Values estimated by a neural network for possibly hypothetical materials

Hg4CaF10 (I4/m, no. 87) / ML-HSE06 hybrid DFT / estimated energy gap 3.48 eV
Fe2In4SiGeSe12 (P-1, no. 2) / ML-HSE06 hybrid DFT / estimated energy gap 1.61 eV
Sn8La16Ba7LiO48 (P-1, no. 2) / ML-HSE06 hybrid DFT / estimated energy gap 0.04 eV
H8C6N2O3 (P1, no. 1) / ML-HSE06 hybrid DFT / estimated energy gap 4.05 eV
BiIn2Cr2SrP4 (P-42m, no. 111) / ML-HSE06 hybrid DFT / estimated energy gap 0.00 eV
SbNi2SnO6 (R3, no. 146) / ML-HSE06 hybrid DFT / estimated energy gap 0.88 eV
BiLiCs2F6 (Fm-3m, no. 225) / ML-HSE06 hybrid DFT / estimated energy gap 6.34 eV
AlLaSrBaO5 (Ima2, no. 46) / ML-HSE06 hybrid DFT / estimated energy gap 4.98 eV
Rb4Au2BiSn (Amm2) / ML-HSE06 hybrid DFT / estimated energy gap 1.11 eV
Mg5Se4S (P3m1) / ML-HSE06 hybrid DFT / estimated energy gap 3.52 eV
FeS2 (iron disulphide) (Amm2, no. 38) / ML-HSE06 hybrid DFT / estimated energy gap 2.09 eV
C16H38Nb2N4O2 (P-1, no. 2) / ML-HSE06 hybrid DFT / estimated energy gap 3.61 eV